Within ML-r²SCAN, AlZn/amorphous ZrO2 (remark: a learned potential made the glass) is found to have an unrelaxed W_sep of 1.85 J m⁻².
Within ML-r²SCAN, AuIr/amorphous ZrO2 (remark: a learned potential made the glass) is found to have an unrelaxed W_sep of 0.76 J m⁻².
Mo3Cr/amorphous Al2O3 was studied in ML-r²SCAN (remark: a learned potential made the glass), where its unrelaxed W_sep equals 2.34 J m⁻².
crystalline Ta3Be/amorphous ZrO2, with 4.5 O/nm² at the interface was studied in ML-r²SCAN (remark: a learned potential made the glass), where its unrelaxed W_sep equals 3.54 J m⁻².
crystalline Mg3Mo on amorphous Al2O3 was studied in ML-r²SCAN (remark: a learned potential made the glass), where its unrelaxed W_sep equals 2.23 J m⁻².
Within ML-r²SCAN, Ni3Pt on amorphous Al2O3 (remark: a learned potential made the glass) is found to have an unrelaxed W_sep of 1.54 J m⁻².
Within ML-r²SCAN, crystalline Nb3HfN4/amorphous ZrO2 (remark: a learned potential made the glass) is found to have an unrelaxed W_sep of 2.34 J m⁻².
Within ML-r²SCAN, Pt3Co/amorphous Al2O3 (remark: a learned potential made the glass) is found to have an unrelaxed W_sep of 1.32 J m⁻².
Within ML-r²SCAN, IrMo/amorphous ZrO2, with 4.5 O/nm² at the interface (remark: a learned potential made the glass) is found to have an unrelaxed W_sep of 3.24 J m⁻².
Within ML-r²SCAN, WZr/amorphous Al2O3 (remark: a learned potential made the glass) is found to have an unrelaxed W_sep of 3.28 J m⁻².
crystalline Ta3Ir/amorphous HfSiO4 was studied in ML-r²SCAN (remark: a learned potential made the glass), where its unrelaxed W_sep equals 2.46 J m⁻².
largely disordered CrHf on amorphous ZrO2 was studied in ML-r²SCAN (remark: a learned potential made the glass), where its unrelaxed W_sep equals 4.62 J m⁻².
Within ML-r²SCAN, largely disordered CrHf/amorphous Al2O3 (remark: a learned potential made the glass) is found to have an unrelaxed W_sep of 4.17 J m⁻².
Within ML-r²SCAN, HfIr/amorphous HfSiO4, with 7 O/nm² at the interface (remark: a learned potential made the glass) is found to have an unrelaxed W_sep of 2.60 J m⁻².
Within ML-r²SCAN, crystalline MoZrC2/amorphous Al2O3 (remark: a learned potential made the glass) is found to have an unrelaxed W_sep of 1.31 J m⁻².
Within ML-r²SCAN, NiSn/amorphous HfO2 (remark: a learned potential made the glass) is found to have an unrelaxed W_sep of 0.39 J m⁻².